Estimates from a network trained on simulations (not calculations):

Hf2MoC3 in Pnma; ML-r2SCAN; ρλ 23 ×10⁻¹⁶ Ω m²
Y2Pt3Cu3 in Pmmm; ML-r2SCAN; ρλ 17 ×10⁻¹⁶ Ω m²
Y2ScCu in Imm2; ML-r2SCAN; ρλ 18 ×10⁻¹⁶ Ω m²
Bi2SbSe3S12 in R3m; ML-r2SCAN+rVV10; ρλ 93 ×10⁻¹⁶ Ω m²
Y2AuIn5 in Cmcm; ML-r2SCAN; ρλ 23 ×10⁻¹⁶ Ω m²
LaZr6Te2PtRh in P-62m; ML-r2SCAN; ρλ 22 ×10⁻¹⁶ Ω m²
BaMg2PtAl in P-42_1m; ML-r2SCAN; ρλ 19 ×10⁻¹⁶ Ω m²
La5Pt2In in I4/mcm; ML-r2SCAN; ρλ 29 ×10⁻¹⁶ Ω m²
Fe3Ni2Rh in P2/m; ML-r2SCAN; ρλ 9 ×10⁻¹⁶ Ω m²
ZrVPd6 in P-6m2; ML-r2SCAN; ρλ 24 ×10⁻¹⁶ Ω m²
Mn4NbPtW2 in Cmmm; ML-r2SCAN; ρλ 17 ×10⁻¹⁶ Ω m²
AlPdGe2 in Cmcm; ML-r2SCAN; ρλ 16 ×10⁻¹⁶ Ω m²